Estimated by a model fitted to DFT

At the ML-estimated r2SCAN+rVV10 level, Tl (0001) on top of ZnTiO3 (10−14) (remark: this method failed a lab check: a work of adhesion's change between two substrates) shows a reversible work per unit area to separate the interface into two free surfaces of 0.59 J/m2.
At the ML-estimated r2SCAN+rVV10 level, orthorhombic Pd3S (111) on top of L12 VRh3 (110) shows a work per unit area to separate the interface into two free surfaces of 4.21 J/m2.
At the ML-estimated r2SCAN+rVV10 level, hexagonal Ti (10-10) on top of body-centered cubic Na (100) shows a work per unit area to separate the interface into two free surfaces of 1.14 J/m2.
At the ML-estimated r2SCAN+rVV10 level, orthorhombic Y4C5 (010) on top of orthorhombic RuSb2 (010) (remark: this method failed a lab check: work of separation) shows a work per unit area to separate the interface into two free surfaces of 1.7 J/m2.
According to ML-estimated r2SCAN+rVV10, P63/mmc Hf(10-10) on I41/amd Mo2N(001) has a work per unit area to separate the interface into two free surfaces of 4.12 J/m2.
According to ML-estimated r2SCAN+rVV10, monoclinic Co2Al9 (101) on top of rhombohedral GeSb2Te4 (0001) (remark: this method failed a lab check: work of separation) has a work per unit area to separate the interface into two free surfaces of 1.13 J/m2.
At the ML-estimated r2SCAN+rVV10 level, hexagonal CdSe (11-20) on top of cubic Ca3BiN (110) shows a work per unit area to separate the interface into two free surfaces of 0.73 J/m2.
According to ML-estimated r2SCAN+rVV10, Pm-3m LaB6(111) on Cmcm YSi(001) has a work per unit area to separate the interface into two free surfaces of 1.72 J/m2.
At the ML-estimated r2SCAN+rVV10 level, Fm-3m Pt(110) on Ia-3 Pr2O3(110) (remark: this method failed a lab check: work of separation) shows a work per unit area to separate the interface into two free surfaces of 2.27 J/m2.
According to ML-estimated r2SCAN+rVV10, full-Heusler Co2MnSn (100) on top of tetragonal TaRu (110) has a work per unit area to separate the interface into two free surfaces of 4.93 J/m2.
According to ML-estimated r2SCAN+rVV10, face-centered cubic Au (100) on top of tetragonal CdSnP2 (110) (remark: this method failed a lab check: work of separation) has a work per unit area to separate the interface into two free surfaces of 1.58 J/m2.
According to ML-estimated r2SCAN+rVV10, trirutile ZnSb2O6 (100) on top of cubic CaS (100) has a work per unit area to separate the interface into two free surfaces of 0.69 J/m2.
At the ML-estimated r2SCAN+rVV10 level, monoclinic Ta2Te3 (20-1) on top of CuAu-type NbIr (100) shows a work per unit area to separate the interface into two free surfaces of 1.66 J/m2.
According to ML-estimated r2SCAN+rVV10, CuZn (110) on top of N-terminated Ta2N (−12−11) (remark: this method has passed no lab check, and failed one on pairs that react) has a reversible work per unit area to separate the interface into two free surfaces of 2.64 J/m2.
According to ML-estimated r2SCAN+rVV10, cubic Rb2PbCl6 (111) on top of InSe (0001) (P6_3/mmc) has a work per unit area to separate the interface into two free surfaces of 0.22 J/m2.
According to ML-estimated r2SCAN+rVV10, hexagonal V2AlC (0001) on top of cubic LuRh2 (110) has a work per unit area to separate the interface into two free surfaces of 4.78 J/m2.